Estimated by a model fitted to DFT

compound; theory; remark; result
Ba2OTe (001)/K2S3 (010); ML-predicted r2SCAN+rVV10; -; work of interfacial separation 0.44 J/m^2
Sm (0001)/SnF3 (100); ML-predicted r2SCAN+rVV10; this method failed a lab check: work of separation; work of interfacial separation 3.63 J/m^2
Re (0001) deposited on polar orthorhombic hafnia-structured ZrO2 (210); ML-predicted r2SCAN+rVV10; this method failed a lab check: a work of adhesion's change between two substrates; work of separation (WoS) 1.78 J/m^2
Ta5N6 (0001)/LuMg (100); ML-predicted r2SCAN+rVV10; -; work of interfacial separation 3.4 J/m^2
PaAs2 (001)/Pd20Te7 (01-12); ML-predicted r2SCAN+rVV10; -; work of interfacial separation 1.78 J/m^2
NiSi2 (111)/LiTl (111); ML-predicted r2SCAN+rVV10; -; work of interfacial separation 1.59 J/m^2
GdScO3 (100)/Bi2GeO5 (100); ML-predicted r2SCAN+rVV10; -; work of interfacial separation 2.1 J/m^2
NbO (100)/HfSi2 (010); ML-predicted r2SCAN+rVV10; -; work of interfacial separation 3.83 J/m^2
Fm-3m PaAs(100) on Pbam Ru5Si3(010); ML-predicted r2SCAN+rVV10; -; work of interfacial separation 3.43 J/m^2
La (111) deposited on ZrN (001); ML-predicted r2SCAN+rVV10; this method has passed no lab check, and failed one on pairs that react; work of separation (WoS) 2.12 J/m^2
NiGe (001)/NbSe3 (10-1); ML-predicted r2SCAN+rVV10; -; work of interfacial separation 0.77 J/m^2
body-centered cubic W (110)/Pd3Te2 (110); ML-predicted r2SCAN+rVV10; -; work of interfacial separation 3.75 J/m^2
Fe (110)/Cr2AlC (0001); ML-predicted r2SCAN+rVV10; -; work of interfacial separation 5.8 J/m^2
Im-3m Na(111) on P63/mmc NiAs(10-10); ML-predicted r2SCAN+rVV10; -; work of interfacial separation 1.54 J/m^2
Ti2InN (0001)/InTe (100); ML-predicted r2SCAN+rVV10; -; work of interfacial separation 2.8 J/m^2
Rb2CaH4 (001)/InGaP2 (001) [zincblende (100)]; ML-predicted r2SCAN+rVV10; -; work of interfacial separation 0.61 J/m^2